# Approximate values from a learned model for known or invented materials (not simulated directly)

We ran ML-r²SCAN with HSE06's shift on amorphous Zr46Fe44Al10 oxide (remark: a learned potential made the glass; this method failed a lab check) and found that its predicted band gap energy by the Tauc method is 4.26 eV. We ran ML-r²SCAN with HSE06's shift on amorphous Hf71Sr16Si13 oxide (remark: a learned potential made the glass; this method failed a lab check) and found that its predicted band gap energy by the Tauc method is 5.65 eV. We ran ML-r²SCAN with HSE06's shift on melt-quenched amorphous SiTeSe (atomic ratio Si:Te:Se = 16:42:42) (remark: a learned potential made the glass; this method failed a lab check) and found that its predicted band gap energy by the Tauc method is 0.94 eV. When melt-quenched amorphous Al–Hf–Zr–Si–O (19.8 at.% Al, 8.1 at.% Hf, 4.8 at.% Zr, 4 at.% Si and 63.4 at.% O) is calculated with ML-r²SCAN with HSE06's shift (remark: a learned potential made the glass; this method failed a lab check), the predicted band gap energy by the Tauc method is 5.66 eV. We ran ML-r²SCAN with HSE06's shift on melt-quenched amorphous In–Al–O–N (31.5 at.% In, 12.9 at.% Al, 34 at.% O and 21.7 at.% N) (remark: a learned potential made the glass; this method failed a lab check) and found that its predicted band gap energy by the Tauc method is 2.07 eV. We ran ML-r²SCAN with HSE06's shift on a-LaZr (atomic ratio La:Zr = 52:48) (remark: a learned potential made the glass; this method failed a lab check) and found that its predicted band gap energy by the Tauc method is 2.27 eV. When melt-quenched amorphous Al–Ge–Si–O (19.8 at.% Al, 10.3 at.% Ge, 6.6 at.% Si and 63.4 at.% O) is calculated with ML-r²SCAN with HSE06's shift (remark: a learned potential made the glass; this method failed a lab check), the predicted band gap energy by the Tauc method is 4.91 eV. When melt-quenched amorphous Ta–La–Si–O (24.7 at.% Ta, 3.6 at.% La, 1.5 at.% Si and 70.2 at.% O) is calculated with ML-r²SCAN with HSE06's shift (remark: a learned potential made the glass; this method failed a lab check), the predicted band gap energy by the Tauc method is 4.75 eV. When melt-quenched amorphous Sn–Ga–Si–O (24.7 at.% Sn, 6.2 at.% Ga, 3.4 at.% Si and 65.6 at.% O) is calculated with ML-r²SCAN with HSE06's shift (remark: a learned potential made the glass; this method failed a lab check), the predicted band gap energy by the Tauc method is 2.52 eV. When melt-quenched amorphous SbSeS (atomic ratio Sb:Se:S = 25:66:9) is calculated with ML-r²SCAN with HSE06's shift (remark: a learned potential made the glass; this method failed a lab check), the predicted band gap energy by the Tauc method is 1.23 eV. We ran ML-r²SCAN with HSE06's shift on melt-quenched amorphous Y–Si–Al–O (28.6 at.% Y, 6.6 at.% Si, 3.5 at.% Al and 61.3 at.% O) (remark: a learned potential made the glass; this method failed a lab check) and found that its predicted band gap energy by the Tauc method is 5.64 eV. We ran ML-r²SCAN with HSE06's shift on melt-quenched amorphous Al–Si–K–Ca–O (22.3 at.% Al, 10.5 at.% Si, 5.3 at.% K, 2.4 at.% Ca and 59.5 at.% O) (remark: a learned potential made the glass; this method failed a lab check) and found that its predicted band gap energy by the Tauc method is 5.87 eV.